Estimates, from a fitted model

Columns: ML-estimated forbidden gap [eV]; ML-estimated melting point [K]; ML-estimated linear thermal expansivity [×10⁻⁶ K⁻¹]
GeSn₂H₄ = 2.21, 380, 19.2
NiIn₂Se₈ = 1.23, 830, 12.5
Ag₂SnSrSe₄ = 1.23, 1100, 15.4
Sr₂Fe₂Se₃O₁₅ = 2.58, 1100, 11.7
Sr4Sb1.96Nb0.04O = 1.29, 1700, 16.4
ZnSn0.06Si0.94P2 = 2.11, 1600, 5.5
Sb2O0.71Se2.29 = 1.22, 820, 17.8
As0.1V1.9O5 = 2.09, 1000, 14.7